Surrogate-model predictions

Formula & Space group & System & Method & Remark & Result \\
\hline
zinc-blende AlAs & - & single Si atom replacing Al next to the Mn interstitial & ML-HSE06 & - & energy released by the reaction Si_Al(+1) + Mn_i(0) + e⁻ → Si_Al–Mn_i(0) 0.34 eV \\
ZrSiO4 & - & interstitial Bi atom, q = +3, zircon-type & ML-r2SCAN & - & migration barrier 0.94 eV \\
hexagonal La2O3 & - & nearest-neighbor pair of an extra, interstitial K atom and a C atom occupying a La site & estimated HSE06 & shallow levels aren't counted & transition level above valence band (+4/+3) 0.33 eV \\
ZnO & P63mc & Fe hopping via vacancies, wurtzite, on Zn's site, paired with a vacancy of Zn, charge -2 & ML-estimated r2SCAN & - & migration barrier 1.03 eV \\
bulk hexagonal BN & - & 1NN complex of C occupying one B site with one Li atom in place of a host B atom & estimated HSE06 & - & fixed-charge binding energy (q = +1) 1.21 eV \\
rock-salt TiN & - & Zn_N + V_N complex & ML-predicted r2SCAN & - & diffusion barrier 3.5 eV \\
wurtzite GaN & P63mc & nearest-neighbor pair of substitutional zinc on the gallium sublattice and substitutional rhenium on the gallium sublattice & ML-predicted HSE06 & - & pair binding energy at total charge +1 1.06 eV \\
Cu & - & La(Cu) diffusing via V(Cu), fcc & ML-r2SCAN & - & diffusion barrier 1.25 eV \\